# Output of a DFT surrogate for possibly hypothetical materials (not calculations)

Within ML-r²SCAN, FrPtIO₆ in P312 (remark: without LO-TO splitting) is found to have a highest zone-center phonon frequency of 679 cm⁻¹.

Within ML-r²SCAN, AgHgAsO4 in P21 (remark: without LO-TO splitting) is found to have a highest zone-center phonon frequency of 833 cm⁻¹.

AgMg₂LaS₄ in Cm was studied in ML-r²SCAN (remark: without LO-TO splitting), where its highest zone-center phonon frequency equals 364 cm⁻¹.

Within ML-r²SCAN+rVV10, BaSb in P21/c (remark: without LO-TO splitting) is found to have a highest zone-center phonon frequency of 151 cm⁻¹.

Mg₂ZnTe₃ in P1 was studied in ML-r²SCAN+rVV10 (remark: without LO-TO splitting), where its highest zone-center phonon frequency equals 267 cm⁻¹.

ZnPbF₄ in C2 was studied in ML-r²SCAN+rVV10 (remark: without LO-TO splitting), where its highest zone-center phonon frequency equals 467 cm⁻¹.

Within ML-r²SCAN, Ta₆Ti₂N₉O₃ in P1 (remark: without LO-TO splitting) is found to have a highest zone-center phonon frequency of 779 cm⁻¹.

Ta₄Nb₂Pd₃O₂₁ in P2₁/c was studied in ML-r²SCAN (remark: without LO-TO splitting), where its highest zone-center phonon frequency equals 918 cm⁻¹.

La₂GaGe in Amm2 was studied in ML-r²SCAN (remark: without LO-TO splitting), where its highest zone-center phonon frequency equals 191 cm⁻¹.

Within ML-r²SCAN, C4H9NOS2 in P-1 (remark: without LO-TO splitting) is found to have a highest zone-center phonon frequency of 3297 cm⁻¹.

Within ML-r²SCAN, C₁₃H₁₆O₄S₂ in P2₁ (remark: without LO-TO splitting) is found to have a highest zone-center phonon frequency of 3163 cm⁻¹.

Within ML-r²SCAN, NaCaIn₂GaAs₄ in Pnma (remark: without LO-TO splitting) is found to have a highest zone-center phonon frequency of 260 cm⁻¹.

Within ML-r²SCAN+U, Rh₁₁PO₁₈ in P3 (remark: without LO-TO splitting) is found to have a highest zone-center phonon frequency of 756 cm⁻¹.

Within ML-r²SCAN, AgPOF4 in P21/c (remark: without LO-TO splitting) is found to have a highest zone-center phonon frequency of 1061 cm⁻¹.

Mn₁₂Co₃Ni₅Bi₂O₃₀ in P3m1 was studied in ML-r²SCAN+U (remark: without LO-TO splitting), where its highest zone-center phonon frequency equals 675 cm⁻¹.

NiSi₃P₄ in Cm was studied in ML-r²SCAN+rVV10 (remark: without LO-TO splitting), where its highest zone-center phonon frequency equals 527 cm⁻¹.